| Compound | Symmetry | Case | Method | Remark | Result |
|---|---|---|---|---|---|
| ZnP$_{2}$ | P4$_{3}$2$_{1}$2 | gallium-on-phosphorus substitution (GaP), in the growth that favours it most | ML-r2SCAN with HSE06 band edges | further charges may be stable | formation energy with the Fermi level at midgap 1.81 eV |
| CoAsS | P2$_{1}$3 | (221) slab, from the bulk band edges | ML-r2SCAN | - | ionization potential 5.67 eV |